# A fitted model's guesses for materials that may not exist (not calculations)

ML-r2SCAN run on La2Mg19Mn3In3 (space group C2/m) finished: reflectance (λ = 650 nm) = 69.1 %
ML-r²SCAN with HSE06 band edges run on interface between Zr3In and H-terminated diamond (110) (remark: this method failed a lab check) finished: hole Schottky barrier = 0.53 eV
ML-r2SCAN run on SrPtRh2 (space group Cmcm) finished: imaginary part of the interband dielectric function at 2 eV = 20.4
ML-r2SCAN run on orthorhombic titanium tantalum silicide (TiTa2Si) (space group Cmcm) finished: ratio of absorption cross-section to particle volume for a small sphere suspended in water at wavelengths of 700 to 1350 nm = 4.31 μm²/μm³
ML-r2SCAN run on AgTi2(AsO4)3 (space group R-3c) finished: F_vib(298 K) = 42 meV per atom
ML-r2SCAN run on tetragonal scandium nickel phosphide (ScNi2P2) (space group I4/mmm) finished: bulk resistivity × electron mean free path = 15.8 ×10⁻¹⁶ Ω m²
ML-r2SCAN run on RuNi7Si8 (space group P-1), neutral Ru vacancy, Ru-rich finished: unrelaxed formation energy E_f = 3.02 eV
ML-r²SCAN + spin-orbit coupling run on tetragonal potassium thallium magnesium fluoride (KTlMgF4) (space group I4mm) finished: CB spin splitting = 15.5 meV